Estimated by a model fitted to DFT

ML-r2SCAN+rVV10 predicts that AlP(100) on top of Ge(100) has a work of separation of 1.78 J/m². ML-r2SCAN+rVV10 gives Fd-3m YIr2(110) on Fm-3m Co2MnSi(211) a work of separation of 3.93 J/m². ML-r2SCAN+rVV10 predicts that P63/mmc V2AlC(0001) on Cmcm ZrGe2(001) has a work of separation of 3.96 J/m². ML-r2SCAN+rVV10 gives Ir₄Si₅(001) on top of PtAl(111) a work of separation of 3.88 J/m².